Approximate values from a learned model for real and hypothetical materials (not first-principles results)

- rhombohedral SiNbNi₁₇ (R3m, No. 160): ML-r2SCAN meta-GGA imaginary part of the interband dielectric function at 2 eV 24.9
- tetragonal FeHg₂F₆ (P4₂/mnm, No. 136): ML-r2SCAN+U and HSE06 index of refraction (n) 1.73
- La6GaBiO12 (Cmc21): ML-r2SCAN + SOC CB spin splitting 50.8 meV
- monoclinic FeBaF₇ (P2₁/m, No. 11): ML-r2SCAN+U estimated volume deformation potential of the minimum direct band gap 0.63 eV
- rhombohedral Th₃Ca₂P₄ (R3̄m, No. 166): ML-r2SCAN meta-GGA volume-normalized absorption cross section of a small nanosphere in water (400–700 nm) 12.0 μm²/μm³
- melt-quenched amorphous Si₁₂B₂₅N₄₁H₂₂ (at.%, density 2.786 g/cm³): ML-r2SCAN+rVV10 (remark: a learned potential made the glass) mean nearest-neighbour bond distance 1.576 Å
- tetragonal PdIr₃Ga₄ (P4/mmm, No. 123): ML-r2SCAN meta-GGA μ_0M 0.044 T
- monoclinic V₂ZrBaO₈ (C2/m, No. 12): ML-r2SCAN meta-GGA splitting between the lowest and second-lowest conduction bands 0.27 eV
- orthorhombic Ba₆Fe₅B₂Mo₃O₂₄ (Immm, No. 71): ML-r2SCAN+U modulus of elasticity 180 GPa
- monoclinic Sb₃AsO₃ (C2/m, No. 12): ML-r2SCAN meta-GGA wavenumber of the most intense infrared band 411 cm-1
- cubic Lu₄C₃ (I4̄3d, No. 220): ML-r2SCAN meta-GGA volume 15.7 Å³ per atom
- orthorhombic Zn₉Ru₂Ca₃ (Immm, No. 71): ML-r2SCAN meta-GGA reflectivity for light of wavelength 450 nm 58.1 %
- UOF4 (R3m): ML-r2SCAN shifted to the HSE06 gap n at 589 nm 1.67
- orthorhombic Y₂Se₂Te (Cmcm, No. 63): ML-r2SCAN meta-GGA Debye-averaged speed of sound 2.43 km/s
- tetragonal RhMgGe (I4₁md, No. 109): ML-r2SCAN meta-GGA resistivity–mean free path product (ρλ) 17.1 ×10⁻¹⁶ Ω m²
- monoclinic Co₂BaO₄ (P2₁/m, No. 11), evaluated at temperature T = 300 K: ML-r2SCAN+U lattice thermal diffusivity α_L 7.8 mm²/s